At the ML-r2SCAN level, MnBaSi2S6 (C2/c) shows a mean electron effective mass of 2.17 electron masses.
At the ML-r²SCAN+rVV10 level, C16H16N2O10Zn (P1) shows a mean electron effective mass of 7.7 electron masses.
According to ML-r²SCAN+U+rVV10, FeNiAg2F7 (Imma) has a mean electron effective mass of 15.2 electron masses.
According to ML-r2SCAN, GdBrF2 (P2_1/m) has a mean electron effective mass of 39 electron masses.
According to ML-r2SCAN, AlClF4 (P2_1/c) has a mean electron effective mass of 2.41 electron masses.
At the ML-r²SCAN+rVV10 level, UGdH2I4 (P-6m2) shows a mean electron effective mass of 4.3 electron masses.
According to ML-r²SCAN+rVV10, Sm2BaSe4 (I4_1/a) has a mean electron effective mass of 0.59 electron masses.
According to ML-r2SCAN, NbBeCsSe4 (I-4) has a mean electron effective mass of 1.64 electron masses.
According to ML-r²SCAN+rVV10, AgInSnTe4 (P41) has a mean electron effective mass of 0.31 electron masses.
At the ML-r²SCAN+rVV10 level, C12H12N2O6 (P-1) shows a mean electron effective mass of 4.8 electron masses.
According to ML-r2SCAN, SnAl3CuAs4Se (P1) has a mean electron effective mass of 0.204 electron masses.
At the ML-r2SCAN level, GdRaF5 (C2/c) shows a mean electron effective mass of 41 electron masses.